Calculated results with some random noise added

formula & symmetry & system & theory & remark & result \\
\hline
monoclinic HfO2 & P21/c & Nb on the Hf sublattice adjacent to a single N interstitial & approximate HSE06 & Nb_Hf–N_i can rearrange into a lower defect; N_i can rearrange into a lower defect & binding energy (positive if they attract) (between neutral defects) 1.7 eV \\
diamond & - & complex of an Al atom occupying a C site and Be replacing a C atom & approximate HSE06 & - & binding energy of the complex formed via Al_C(-1) + Be_C(0) → Al_C–Be_C(-1) 4.58 eV \\
alpha-quartz SiO2 & - & Al on the Si sublattice in the first coordination shell of C on the Si sublattice & approximate HSE06 & some electrons of C_Si(-2) may be the host's own; the host may rearrange around C_Si(-2) & binding energy when E_F lies at the conduction band's bottom 0.02 eV \\
beta-Ga2O3 & - & Fe on Ga's site next to Zn on Ga's site & approximate HSE06 & - & complex binding energy with E_F at the conduction band's bottom -0.53 eV \\
cubic BN & - & nearest-neighbor pair of a V_B vacancy and C substituting for N & approximate HSE06 & C_N–v_B(-3) may not be converged; C_N–v_B can rearrange into a lower defect; v_B(-3) may not be converged & binding energy with the Fermi level at the conduction band's bottom -3.08 eV \\
4H-SiC & - & Mg replacing a Si atom next to a H atom at an interstitial site & approximate HSE06 & - & stabilization energy of the pair in Mg_Si(-1) + H_i(+1) → Mg_Si–H_i(0) 1.93 eV \\
wurtzite AlN & - & S-on-N substitution next to Ge occupying one Al site & approximate HSE06 & - & binding energy of the complex formed via Ge_Al(+1) + S_N(+1) → Ge_Al–S_N(+2) -0.9 eV \\
cubic Y2O3 & Ia-3 & F_O-Zr_Y complex & approximate HSE06 & - & binding energy evaluated at the conduction band's bottom 0.48 eV \\
rutile SnO2 & - & substitutional Sb on the Sn site with the O monovacancy as its nearest neighbour & approximate HSE06 & - & binding energy (positive if they attract) (between neutral defects) 0.03 eV \\
rhombohedral LaAlO3 & R-3c & one Hf atom in place of a host Al atom and an empty Al lattice site on neighbouring sites & approximate HSE06 & the host may rearrange around Hf_Al–v_Al(+1) & binding energy (positive if they attract) (Hf_Al(+1) + v_Al(0) → Hf_Al–v_Al(+1)) 0.09 eV \\
zinc-blende AlAs & F-43m & Te at an As site next to a vacancy on the As site & approximate HSE06 & Te_As–v_As can rearrange into a lower defect & stabilization energy of the pair in Te_As(+1) + v_As(-1) → Te_As–v_As(0) 0.51 eV \\
silicon & - & extra O atom between lattice sites and the C_i defect side by side & approximate HSE06 & - & binding energy of the pair in charge state +1 1.77 eV \\
wurtzite ZnO & - & Li on the Zn sublattice in the first coordination shell of Cl on the O sublattice & approximate HSE06 & a level of Li_Zn(0) may be missing; Li_Zn probably holds its hole too weakly here & binding energy of the neutral pair 3.21 eV \\
bixbyite In2O3 & - & Mg on In's site next to Mg on In's site & approximate HSE06 & the host may rearrange around Mg_In–Mg_In(+1); the host may rearrange around Mg_In(+1) & complex binding energy for total charge +1 1.58 eV \\
beta-Si3N4 & - & C_Si-H_i complex & approximate HSE06 & - & binding energy for E_F pinned at the valence band's top 0.68 eV \\
monoclinic ZrO2 & P21/c & Nb on Zr's site next to interstitial O & approximate HSE06 & - & neutral-state association energy 0.89 eV \\
hafnon, HfSiO4 & - & Al on Si's site next to P on Si's site & approximate HSE06 & - & binding energy for all-neutral constituents 6.63 eV \\
2H-WSe2 & - & complex of a missing Se atom and a H_i interstitial & approximate HSE06 & - & equilibrium binding energy at the valence band's top 1 eV \\
zinc-blende GaAs & F-43m & nearest-neighbour configuration of the Ga vacancy and the V_As defect & approximate HSE06 & v_As can rearrange into a lower defect; v_Ga can rearrange into a lower defect & binding energy of the complex formed via v_As(+1) + v_Ga(-1) → v_As–v_Ga(0) 2.49 eV \\
wurtzite GaN & P63mc & O on the N site beside O on the N site & approximate HSE06 & - & binding energy for all-neutral constituents -0.48 eV \\
fluorite CaF2 & - & V_Ca-F_i pair & approximate HSE06 & v_Ca–F_i(-3) may not be converged & binding energy (Fermi level at the conduction band's bottom) -1.03 eV \\
SiGe, ordered as zinc blende (the real alloy is random) & - & Sb_Si-O_i pair & approximate HSE06 & - & association energy for Sb_Si(+1) + O_i(0) + 2 e⁻ → Sb_Si–O_i(-1) 0.23 eV \\
hexagonal La2O3 & - & vacant O site immediately neighbouring Si on the La sublattice & approximate HSE06 & the host may rearrange around Si_La–v_O(-3) & binding energy evaluated at the conduction band's bottom 1.26 eV \\
sapphire (Al2O3) & - & magnesium in place of one aluminum atom next to a vacant aluminum site & approximate HSE06 & Mg_Al–v_Al(+2) can rearrange into a lower defect; the host may rearrange around Mg_Al–v_Al(+2); Mg_Al–v_Al can rearrange into a lower defect; v_Al(+3) can rearrange into a lower defect; the host may rearrange around v_Al(+3); v_Al can rearrange into a lower defect & binding energy with the Fermi level at the valence band's top 0.24 eV \\